These calculated values have been blurred a little, so none is exact.

In the approximate DFT-r2SCAN description of Sn migration by the interstitial mechanism in Si3N4 (P63/m, β-phase, charge +2), the migration barrier (along [0 0 1]) is about 0.46 eV.
The approximate DFT-r2SCAN prediction for the migration barrier (in all three dimensions) of Ni interstitial migration in corundum aluminum oxide (q=0) is 1.32 eV.
The approximate DFT-HSE06 prediction for the migration barrier (in all three dimensions) of W interstitial migration in fluorite-type calcium fluoride (q=+2) (remark: 4 of the search's elastic bands or relaxations gave no result, which could hide a lower path; r2SCAN's barrier changed by -0.58 eV from the smaller supercell to the larger, so it may not be converged in the cell's size; The program warned of excitonic_instability at the lowest form or on the highest hop, so an electronic state may not be the lowest; At the highest saddle the closed shell isn't the lowest electronic state) is 3.46 eV.
The approximate DFT-HSE06 data give the migration barrier (within the (0 0 1) plane) for Ta interstitial migration in wurtzite gallium nitride (q=+2, unpaired electrons: 1) as 0.99 eV.
This section concerns V_C-mediated In_C diffusion in diamond-cubic carbon (q=-2, unpaired electrons: 1) (remark: r2SCAN's barrier changed by -0.86 eV from the smaller supercell to the larger, so it may not be converged in the cell's size), whose migration barrier (in all three dimensions) in approximate DFT-r2SCAN is 9.95 eV.
Property: migration barrier (in all three dimensions); system: V_C-mediated N_C diffusion in 3C-silicon carbide (q=+2, unpaired electrons: 1); approximate DFT-r2SCAN value: about 4.94 eV.
Evaluating the migration barrier (along [0 0 1]) for V_Hf-mediated In_Hf diffusion in monoclinic hafnia (q=-5) (remark: The guest and the vacancy have formal charges of one sign, so they may repel, and be kept together only by the definition) with approximate DFT-r2SCAN gives about 2.42 eV.
In the approximate DFT-r2SCAN description of Br migration by the interstitial mechanism in WSe2 (P63/mmc, bulk 2H, charge -1) (remark: r2SCAN's barrier changed by -0.36 eV from the smaller supercell to the larger, so it may not be converged in the cell's size), the migration barrier (within the (0 0 1) plane) is 1.70 eV.
Going by approximate DFT-HSE06, the migration barrier (along [0 1 0]) for vanadium interstitial migration in ordered crystalline IGZO (q=+4, unpaired electrons: 1) (remark: In r2SCAN a form with the displaced host atom further from the guest, or the host further rearranged, lies up to 0.4 eV below the lowest compact form) should be 1.28 eV.
The approximate DFT-r2SCAN number for the migration barrier (in all three dimensions) of Li migration by the interstitial mechanism in In2O3 (Ia-3, bixbyite, charge +1) is 0.61 eV.
With exchange and correlation described by approximate DFT-r2SCAN, the migration barrier (along [0 0 1]) for H interstitial migration in α-quartz silica (q=+1) is 0.11 eV.
[approximate DFT-HSE06] The migration barrier (in all three dimensions) for Cl interstitial migration in diamond-cubic carbon (q=-1) (remark: The program warned of excitonic_instability at the lowest form or on the highest hop, so an electronic state may not be the lowest; At the highest saddle the closed shell isn't the lowest electronic state; If the spin changes on the way, to 2 unpaired electrons, the barrier in r2SCAN could be as low as 2.56 eV; If the spin changes on the way, to 2 unpaired electrons, the barrier in HSE06 could be as low as 2.89 eV) is about 2.96 eV.
For C interstitial migration in wurtzite aluminum nitride (q=+2), the migration barrier (within the (0 0 1) plane) at the approximate DFT-r2SCAN level of theory is about 1.35 eV.
In approximate DFT-r2SCAN, the migration barrier (in all three dimensions) associated with P interstitial migration in bixbyite scandia (q=+5) (remark: r2SCAN's barrier changed by -0.66 eV from the smaller supercell to the larger, so it may not be converged in the cell's size) is about 2.48 eV.
The approximate DFT-r2SCAN prediction for the migration barrier (in all three dimensions) of As migration by the vacancy mechanism in C (Fd-3m, diamond-cubic, on C's site, paired with a vacancy of C, charge -1) (remark: r2SCAN's barrier changed by -0.77 eV from the smaller supercell to the larger, so it may not be converged in the cell's size) is 8.52 eV.
In approximate DFT-HSE06, the migration barrier (along [0 1 0]) associated with In interstitial migration in θ-aluminum oxide (q=+1) is 0.8 eV.
What does approximate DFT-r2SCAN give for the migration barrier (within the (0 0 1) plane) of Ge interstitial migration in bulk 2H-molybdenum disulphide (q=0) (remark: r2SCAN's barrier changed by -0.16 eV from the smaller supercell to the larger, so it may not be converged in the cell's size)? 1.10 eV.
According to approximate DFT-HSE06, the migration barrier (in all three dimensions) for Li interstitial migration in bixbyite indium(III) oxide (q=+1) equals about 0.6 eV.
